Machine-learning estimates, not calculations

* antiferrodistortive SrTiO3, nearest-neighbor pair of a K_i interstitial and Mg substituting for Ti: surrogate HSE06 binding energy for Mg_Ti(0) + K_i(+1) → Mg_Ti–K_i(+1) 0.22 eV
* SiC in P63mc, P_int^+1, 4H: ML-predicted r2SCAN migration barrier 1.53 eV
* monoclinic Ga2O3, aluminum substituting for gallium next to scandium substituting for gallium: ML-HSE06 charge-neutral pair binding energy 0.02 eV
* MgO in Fm-3m, Ni interstitial beside Sc replacing a Mg atom: estimated HSE06 (remark: shallow levels aren't counted) transition level above valence band (0/-1) 6.33 eV
* h-BN, Mo on B's site next to interstitial Cl: ML-predicted HSE06 (remark: shallow levels aren't counted) transition level above valence band (-1/-2) 5.41 eV
* Y2O3, vacancy-assisted As on Y sites (with V_Y) in the -3 charge state, bixbyite: estimated r2SCAN hopping barrier for long-range diffusion 2.42 eV
* m-ZrO2, Ba-on-Zr substitution as a nearest neighbour of one Ge atom in place of a host Zr atom: ML-HSE06 binding energy, neutral complex from neutral partners 1.46 eV
* orthorhombic Si2N2O, S on N's site next to S on O's site: surrogate HSE06 binding energy with the Fermi level at the conduction band's bottom -0.08 eV
* hexagonal La2O3, Be interstitial beside a Cd atom occupying a La site: ML-estimated HSE06 (remark: shallow levels aren't counted) +1/-1 level relative to the VBM 4.13 eV
* zinc blende InP, lanthanum incorporated on the indium sublattice neighboring vanadium at an interstitial site: ML-HSE06 hybrid DFT binding energy (positive if they attract) (Fermi level at the valence band's top) 0.2 eV
* ZnTe, Bi interstitial in charge state -1, zinc-blende: ML-HSE06 migration barrier 1.03 eV
* wurtzite GaN, one H atom in an interstitial position and a single As atom replacing Ga side by side: ML-HSE06 E_B (neutral) 1.49 eV